In place of calculations or measurements, all entries below give a machine-learned model's estimate of what the named method would yield. Some random noise has been added.

Within the ML-estimated r2SCAN approximation, the interfacial work of separation for the interface between Rh(111) and Sr-ended SrHfO3(101) (orthorhombic perovskite structure) containing Cr at a coverage of 0.86 ML (remark: not checked against measurements) takes the value 1.5 J/m².
The ML-estimated r2SCAN value of the segregation energy (dopant energy at the best interface site minus that inside the semiconductor) for an interface between LaGe and Si(110) containing one Cu atom in an interstitial position (remark: an idealized interface) is about -1.4 eV.
We consider the Ni(001)/YF3(111) (β-YF3 structure) boundary decorated with S impurities at 6.7e14 cm⁻² (remark: not checked against measurements), for which the ML-estimated r2SCAN work of separation is 0.1 J/m2.
Question: For an interstitial Na atom at the interface between amorphous Ta0.8B0.2O2.3 and Si3Ge(001) (remark: an idealized interface; a learned potential made the glass), what is the segregation energy (negative when the best interface site is more stable than a site inside the semiconductor) in ML-estimated r2SCAN? Answer: -3.9 eV.
The value we adopt for the ML-estimated HSE06 pair binding energy (energy of the isolated neutral defects minus that of the neutral pair) of an extra Pt atom between lattice sites in the first coordination shell of the O interstitial in SiGe is 0.7 eV.
This section concerns an interface holding a sheet density of 1.1e15 F atoms per cm² between Sn(100) and MoN(0001) (δ-MoN structure) (remark: this method has passed no lab check, and failed one on pairs that react), whose work of separation (relaxed, with the impurity staying on whichever surface gives the lower energy) in ML-estimated r2SCAN+rVV10 is 0.95 J/m2.
Question: For an overlayer of Ag(111) on Ta-ended tungsten carbide-type TaN(10-12) with C at 2/3 monolayer coverage at the buried interface (remark: not checked against measurements), what is the relaxed separation work in ML-estimated r2SCAN? Answer: 1.4 J/m2.
For the pair binding energy of the nearest-neighbour pair of Sb substituting for Si and an interstitial Zr atom in SiGe, ordered as zinc blende (the real alloy is random) (remark: all defects neutral), ML-estimated HSE06 yields 0.20 eV.
For the C-on-Ge substitution at the interface of Ge(001) with an overlayer of ZrN (remark: an idealized interface), the ML-estimated r2SCAN segregation energy per dopant atom is -0.1 eV.
